Surrogate-model predictions

crystal	functional	remark	result
cubic InAs (100) with a monoclinic Ni3Sn4 (001) overlayer	estimated r²SCAN+rVV10	this method failed a lab check: work of separation	work of separation per unit area 1.63 J/m2
HfO2 (001) [Pbca] with a cubic Nb3Al2C (100) overlayer	estimated r²SCAN+rVV10	this method failed a lab check: work of separation	work of separation per unit area 2.31 J/m2
tetragonal CaWO4 (101) with a cubic Cu (110) overlayer	estimated r²SCAN+rVV10	this method failed a lab check: work of separation	work of separation per unit area 0.8 J/m2
cubic Bi2Ir2O7 (100) with a cubic Al (111) overlayer	estimated r²SCAN+rVV10	-	work of separation per unit area 3.13 J/m2
cubic CdSe (110) with a hexagonal WN (0001) overlayer	estimated r²SCAN+rVV10	this method failed a lab check: work of separation	work of separation per unit area 2.14 J/m2
cubic Ba3SnO (100) with a tetragonal Pd4S (110) overlayer	estimated r²SCAN+rVV10	-	work of separation per unit area 2.66 J/m2
P42/mnm RuO2(110) on F-43m LuNiSb(110)	estimated r²SCAN+rVV10	this method failed a lab check: work of separation	work of separation per unit area 2.72 J/m2
Pm-3m TbMg(100) on Pbam Ru5Si3(110)	estimated r²SCAN+rVV10	-	work of separation per unit area 3.92 J/m2
Cmmm Ta5B6(010) on I-42d AgGaSe2(101)	estimated r²SCAN+rVV10	this method failed a lab check: work of separation	work of separation per unit area 1.74 J/m2
tetragonal BiOF (001) with an orthorhombic HfSi2 (001) overlayer	estimated r²SCAN+rVV10	this method failed a lab check: work of separation	work of separation per unit area 1.02 J/m2
Re(0001) on CoSi(001) (FeSi structure)	estimated r²SCAN+rVV10	this method has passed no lab check, and failed one on pairs that react	interface separation energy 4.3 J/m2
orthorhombic LaScO3 (100) with a cubic ZrRu (110) overlayer	estimated r²SCAN+rVV10	this method failed a lab check: work of separation	work of separation per unit area 2.2 J/m2